Surrogate-model predictions

Within ML-HSE, a Fe–Y defect pair (Fe(Hf)–Y(Hf)) in ordered Hf0.5Zr0.5O2 (space group Pc) (ordered alloy structure) is found to have an E_bind for neutral pair from neutral constituents (energy cost of separating the pair) of 0.51 eV.
Nb migration by the vacancy mechanism in MgO (space group Fm-3m) (rock-salt, on Mg's site, paired with a vacancy of Mg, charge +1) was studied in ML-r²SCAN, where its migration barrier equals 3.57 eV.